# Properties predicted by machine learning for materials that may not exist

We ran ML-hybrid DFT (HSE06) on tetragonal K3RuO3 (301) in P42/mnm (from the bulk band edges) and found that its ionization potential is 3.17 eV.
We ran an ML model of the study of a defect (r2SCAN+rVV10, against HSE06's band edges, with one trapped carrier's self-interaction removed) on a Sn-for-Tl substitution in orthorhombic Tl5AsS4Cl2 in Amm2 (remark: further charges may be stable) and found that its formation energy of the defect with the Fermi level at mid-gap, under growth conditions that favour it is 0.71 eV.
We ran ML-r2SCAN+rVV10 on a single Ag ↔ In site swap in tetragonal AgIn3As2S2 in P-4m2 (charge: 0) and found that its energy required to interchange two atoms on nearby lattice sites is 0.81 eV.
We ran an ML model of the study of a defect (r2SCAN, against HSE06's band edges) on a Sm monovacancy in rhombohedral samarium orthoaluminate in R3c (remark: further charges may be stable) and found that its formation energy of the defect with the Fermi level at mid-gap, under growth conditions that favour it is 0.02 eV.
When orthorhombic hydrated lime (110) in P212121 is calculated with ML-r2SCAN+rVV10, the surface energy σ is 0.70 J m-2.
When Zn-Hf-O glass (cation ratio Zn:Hf = 69:31) is calculated with ML-r2SCAN+rVV10 (remark: a learned potential made the glass), the formation energy is -2.38 eV/atom.
We ran ML-HSE06 with spin–orbit coupling on the Al0.5625Ga0.4375As0.1875Sb0.8125/Hg0.6875Cd0.3125Se interface, strained to GaSb (110) (remark: this method failed a lab check) and found that its VBO (Al0.5625Ga0.4375As0.1875Sb0.8125 − Hg0.6875Cd0.3125Se) is 0.58 eV.
When tetragonal BaH(OH) in P4/nmm is calculated with ML-hybrid DFT (HSE06), the electronic part of the relative permittivity (ε_el) is 3.26.
We ran an ML model of a dielectric-dependent hybrid with spin–orbit coupling on the β-Al0.75Ga1.25O3/β-In0.5Ga1.5O3 interface, strained to β-Al0.75In0.5Ga0.75O3 (001) (remark: this method failed a lab check) and found that its CBO (β-In0.5Ga1.5O3 − β-Al0.75Ga1.25O3) is -0.83 eV.
We ran ML-r2SCAN+U on monoclinic Sr4MoO6 in C2/c (remark: without LO-TO splitting) and found that its highest phonon wavenumber at q = 0 (without LO–TO splitting) is 631 1/cm.
When rhombohedral Sn3Pb2S10 in R-3c is calculated with ML-DFT (r2SCAN), the high-frequency dielectric constant ε_∞ (r2SCAN) is 8.3.
When monoclinic zinc diphosphide in P21/c is calculated with ML-DFT (r2SCAN), the effective hole mass is 0.45 m0.
We ran ML-DFT (r2SCAN) on orthorhombic Pd2PbBa in Cmc21 and found that its plasma frequency is 2.98 eV.
We ran ML-DFT (r2SCAN) on orthorhombic SrLa2CdO5 in Pnc2 (T = 300 K) and found that its κ_L (isotopically pure) is 2.24 W/(m K).
We ran ML-DFT (r2SCAN) on a neutral Si monovacancy in hexagonal BaGd4Si3O13 in P63 (silicon chemical potential at its upper limit) and found that its energy of formation is 12.75 eV.
When hexagonal SrAu4Zn (0001) in P-6m2 is calculated with an ML model of the study of adsorption in HSE06+D4 (starting from r2SCAN's structures), the ΔE_S* (HSE06+D4) is -1.31 eV.
We ran an ML model of a dielectric-dependent hybrid with spin–orbit coupling on the β-Al0.75In0.25GaO3/β-Al0.5In0.25Ga1.25O3 interface, strained to β-Al0.25Ga1.75O3 (−201) (remark: this method failed a lab check) and found that its VBO (β-Al0.75In0.25GaO3 − β-Al0.5In0.25Ga1.25O3) is -0.11 eV.
We ran ML-DFT (r2SCAN) on orthorhombic Na2CuN in Cmcm (T = 300 K) and found that its κ_L (isotopically pure) is 4.3 W/(m K).
When orthorhombic IrNbTe4 (001) in Pmn21 is calculated with ML-RPBE, the carbon adsorption energy calculated with the RPBE functional is 4.39 eV.
We ran ML-DFT (r2SCAN) on the (110) surface of SmTiO3Cl in C2/m and found that its surface energy σ is 0.66 J m-2.
When MgPd2Sb in Fm-3m is calculated with ML-PBEsol with spin–orbit coupling, the resistivity ρ at 300 K is 28.3 μΩ-cm.
We ran ML-DFT (r2SCAN) on orthorhombic TiRhAl in Pnma and found that its bulk elastic modulus is 162 GPa.
When Sc3Mg3Pd2Pt in P-62m is calculated with ML-DFT (r2SCAN), the plasma frequency is 3.36 eV.
When the In0.125Ga0.875As0.125Sb0.875/cadmium telluride interface, strained to CdTe (001) is calculated with ML-HSE06 with spin–orbit coupling (remark: this method failed a lab check), the VBO (In0.125Ga0.875As0.125Sb0.875 − CdTe) is 0.81 eV.